compound & method & remark & work of separation [J/m²] \\
\hline
Pm-3m LaAlO3(100) on P4/nmm BiOF(001) & ML-r2SCAN+rVV10 & this method failed a lab check & 1.45 \\
rhombohedral Sr2NBr (10-14)/hexagonal AlN (10-10) interface & ML-r2SCAN+rVV10 & this method failed a lab check & 1.33 \\
cubic PtAl (111)/6H SiC (0001)B interface & ML-r2SCAN+rVV10 & this method failed a lab check & 4.11 \\
monoclinic Te2O5 (001)/cubic BaS (100) interface & ML-r2SCAN+rVV10 & this method failed a lab check & 0.68 \\
F-43m BN(110) on P63mc MoN(11-20) & ML-r2SCAN+rVV10 & this method failed a lab check & 2.37 \\
rhombohedral PtCoO2 (0001)/cubic HfO2 (110) interface, coincidence cell 3 & ML-r2SCAN+rVV10 & this method failed a lab check & 2.87 \\
hexagonal AuSn (10-10)/monoclinic V2O5 (001) interface & ML-r2SCAN+rVV10 & this method failed a lab check & 0.85 \\
Pm-3m TlCl(110) on I-42m Ag2ZnSnS4(001) & ML-r2SCAN+rVV10 & this method failed a lab check & 0.48 \\
Pa-3 RuTe2(100) on P-3m1 La2O2S(0001), fit 2 & ML-r2SCAN+rVV10 & this method failed a lab check & 0.51 \\
tetragonal Cu2ZnSnSe4 (100)/cubic ZnS (110) interface & ML-r2SCAN+rVV10 & this method failed a lab check & 0.38 \\
Fm-3m Cu(100) on F-43m AlAs(110) & ML-r2SCAN+rVV10 & this method failed a lab check & 1.68 \\
cubic Cu3VS4 (110)/orthorhombic SrH2 (001) interface & ML-r2SCAN+rVV10 & this method failed a lab check & 1.11 \\
orthorhombic Pb2OClF (010)/orthorhombic Sb2S3 (100) interface & ML-r2SCAN+rVV10 & this method failed a lab check & 0.23 \\
trigonal Ta2C (0001)/rhombohedral KErS2 (0001) interface, coincidence cell 2 & ML-r2SCAN+rVV10 & this method failed a lab check & 0.33 \\
rhombohedral Bi2Se3 (0001)/monoclinic Ni3Sn4 (20-1) interface & ML-r2SCAN+rVV10 & this method failed a lab check & 0.77 \\
SiC (110) (F-43m)/tetragonal CdSnAs2 (100) interface & ML-r2SCAN+rVV10 & this method failed a lab check & 1.62 \\